Q: What does ML-DFT (r2SCAN) give for BaPd₄Si₃ (P4/mmm, no. 123)?
A: The plasmonic quality −ε1/ε2 at 633 nm is 0.67.

Task: estimate the ML-DFT (r2SCAN) result for La₂ZnAg₃ (C2/m, no. 12).
Answer: plasmonic quality −ε1/ε2 at 633 nm 0.96

Q: What does ML-DFT (r2SCAN) give for Ni₄PdZn (F4̄3m, no. 216)?
A: The plasmonic quality −ε1/ε2 at 633 nm is 0.51.

Q: What does ML-DFT (r2SCAN) give for Cr₅Cu₃ (Fmmm, no. 69)?
A: The plasmonic quality −ε1/ε2 at 633 nm is 0.01.

Task: estimate the ML-DFT (r2SCAN) result for Ca₂PdGa₆ (P3̄m1, no. 164).
Answer: plasmonic quality −ε1/ε2 at 633 nm 0.79

Task: estimate the ML-DFT (r2SCAN) result for SrMgAg₂ (Pnma, no. 62).
Answer: plasmonic quality −ε1/ε2 at 633 nm 1.44

Q: What does ML-DFT (r2SCAN) give for In5Zn4Sn (P4/mmm)?
A: The plasmonic quality −ε1/ε2 at 633 nm is 2.17.

Task: estimate the ML-DFT (r2SCAN) result for Au₄Ru₅Cu (P4/mmm, no. 123).
Answer: plasmonic quality −ε1/ε2 at 633 nm 0.72

Task: estimate the ML-DFT (r2SCAN) result for Y₈Ga₃S₄ (C2/m, no. 12).
Answer: plasmonic quality −ε1/ε2 at 633 nm 0.08

Task: estimate the ML-DFT (r2SCAN) result for ZrNiSi₂ (C2/c, no. 15).
Answer: plasmonic quality −ε1/ε2 at 633 nm 0.00

Task: estimate the ML-DFT (r2SCAN) result for SrCaPd₂Zn₂ (P3̄m1, no. 164).
Answer: plasmonic quality −ε1/ε2 at 633 nm 0.56

Q: What does ML-DFT (r2SCAN) give for Ta₁₂Cr₂Co₂₁Pb₁₈C (P3m1, no. 156)?
A: The plasmonic quality −ε1/ε2 at 633 nm is 0.00.

Q: What does ML-DFT (r2SCAN) give for Cu5GeBi2 (Cm)?
A: The plasmonic quality −ε1/ε2 at 633 nm is 0.32.

Task: estimate the ML-DFT (r2SCAN) result for Y6TmV24Zn3Ru (Pmmm).
Answer: plasmonic quality −ε1/ε2 at 633 nm 0.08

Q: What does ML-DFT (r2SCAN) give for CsRu₄Al₂As₂ (P4/mmm, no. 123)?
A: The plasmonic quality −ε1/ε2 at 633 nm is 0.00.

Q: What does ML-DFT (r2SCAN) give for Sr2Mn4In3Al (P-4m2)?
A: The plasmonic quality −ε1/ε2 at 633 nm is 0.24.

Q: What does ML-DFT (r2SCAN) give for Sr₂SnZn₄Ga₃ (P4̄m2, no. 115)?
A: The plasmonic quality −ε1/ε2 at 633 nm is 0.07.

Task: estimate the ML-DFT (r2SCAN) result for Mg₆Ni₁₆Al₇ (Fm3̄m, no. 225).
Answer: plasmonic quality −ε1/ε2 at 633 nm 0.62

Task: estimate the ML-DFT (r2SCAN) result for Si₃Au₄Al₄ (Immm, no. 71).
Answer: plasmonic quality −ε1/ε2 at 633 nm 0.18

Task: estimate the ML-DFT (r2SCAN) result for SrGa₂Al₃ (C2/m, no. 12).
Answer: plasmonic quality −ε1/ε2 at 633 nm 0.15

Task: estimate the ML-DFT (r2SCAN) result for BaSrIr10 (Pmmm).
Answer: plasmonic quality −ε1/ε2 at 633 nm 0.45

Task: estimate the ML-DFT (r2SCAN) result for CeZr₂GaCuNi₅ (P31m, no. 157).
Answer: plasmonic quality −ε1/ε2 at 633 nm 0.02

Q: What does ML-DFT (r2SCAN) give for Ba₄ZnIn₂ (R3̄m, no. 166)?
A: The plasmonic quality −ε1/ε2 at 633 nm is 0.09.

Task: estimate the ML-DFT (r2SCAN) result for HfNiPtAl (F4̄3m, no. 216).
Answer: plasmonic quality −ε1/ε2 at 633 nm 0.00

Q: What does ML-DFT (r2SCAN) give for BaZnMgGa2 (Imm2)?
A: The plasmonic quality −ε1/ε2 at 633 nm is 0.05.

Task: estimate the ML-DFT (r2SCAN) result for Ca₂Rh₃CuSb₄ (P4̄m2, no. 115).
Answer: plasmonic quality −ε1/ε2 at 633 nm 0.56

Task: estimate the ML-DFT (r2SCAN) result for Y₂In₃Bi₂ (R3̄m, no. 166).
Answer: plasmonic quality −ε1/ε2 at 633 nm 0.19

Q: What does ML-DFT (r2SCAN) give for SrAg₆Ga (P1̄, no. 2)?
A: The plasmonic quality −ε1/ε2 at 633 nm is 1.30.

Q: What does ML-DFT (r2SCAN) give for Ca₂Al₄Zn₃Ag₅Pd₄ (Cmc2₁, no. 36)?
A: The plasmonic quality −ε1/ε2 at 633 nm is 1.46.

Q: What does ML-DFT (r2SCAN) give for TiPd₂Zn₃ (P4mm, no. 99)?
A: The plasmonic quality −ε1/ε2 at 633 nm is 0.20.

Task: estimate the ML-DFT (r2SCAN) result for Ta₂In₄Mo (P1̄, no. 2).
Answer: plasmonic quality −ε1/ε2 at 633 nm 0.01

Q: What does ML-DFT (r2SCAN) give for BaCu₄As₃ (Cmcm, no. 63)?
A: The plasmonic quality −ε1/ε2 at 633 nm is 0.08.